Estimates from a network trained on simulations (not calculations):

crystal & method & electron barrier [eV] \\
\hline
Ni(111) on a Zr-terminated CaZrO$_{3}$(010) (orthorhombic perovskite structure) substrate & ML-r2SCAN+rVV10 with HSE06 band edges & 2.45 \\
Nb(110) on Na2O(111) (antifluorite structure) & ML-r2SCAN+rVV10 with HSE06 band edges & 2.31 \\